Estimates from a network trained on simulations for known or invented materials (not first-principles results).

[ML-HSE06+SOC] In0.3125Ga0.6875As0.75P0.25/GaP0.875Sb0.125 on GaAs0.625P0.375(110) (remark: this method failed a lab check): VBO (In0.3125Ga0.6875As0.75P0.25 relative to GaP0.875Sb0.125) = 0.26 eV
[ML-r2SCAN] (310)-oriented ScHf2WRe5 surface [Cmcm, orthorhombic]: WF = 4.07 eV
[ML-HSE06] Cs2PaSiAs3 [P-42m]: high-frequency dielectric constant = 7.70
[ML-HSE06+SOC] InAs0.4375P0.5625/InP on GaSb(001) (remark: this method failed a lab check): CBO (InP relative to InAs0.4375P0.5625) = 0.20 eV
[ML-r2SCAN] AmIn3Ru2Rh2O12 [P-6m2, hexagonal]: G-modulus = 76 GPa
[ML-HSE06] C5H4MgN2O5 [Cm, monoclinic]: estimated band gap Eg = 4.69 eV
[ML-HSE06] Cd13In3As3Se8S5 [P1, triclinic]: estimated band gap Eg = 1.32 eV
[ML-r²SCAN+rVV10 with HSE06 band edges] GeSe(001) (Pnma) grown on TmN(100) (Fm-3m) (remark: 4f levels left out): VBO (GeSe relative to TmN) = 0.41 eV
[ML-r2SCAN] (301)-oriented Nb4W5 surface [I4/mmm, tetragonal]: WF = 4.67 eV
[ML-r²SCAN+rVV10] Tl2SrBr3Cl [Immm, orthorhombic]: hole mass = 1.09 m_0
[ML-r²SCAN+rVV10 with HSE06 band edges] Fd-3m PrMg2(110) on F-43m AlSb(110) (remark: this method failed a lab check; 4f levels left out): electron Schottky barrier = 0.85 eV
[ML-HSE06] SrSc2(SeO3)4 [P-1, triclinic], nitrogen substitutional on oxygen (remark: further charges may be stable): charge-state transition level (0/−) referenced to the VBM = 1.95 eV
[ML-r2SCAN] YV9Ga2Si4B4Pt2 [C2]: G-modulus = 113 GPa
[ML-r²SCAN+rVV10 with HSE06 band edges] AgCdAlTe3 [Cm, monoclinic], interstitial sulfur atom, under the most favorable growth conditions for the defect (remark: further charges may be stable): defect formation energy E^f for a mid-gap Fermi level = 1.86 eV
[ML-HSE06] Tl3Y2PuS6 [P4/mbm], (201) surface, from the bulk band edges: VBM depth below vacuum = 5.02 eV
[ML-r²SCAN with HSE06 band edges] YWN3 [C2/c, monoclinic], magnesium substitutional on yttrium (remark: further charges may be stable): charge-state transition level (0/−) referenced to the VBM = 0.40 eV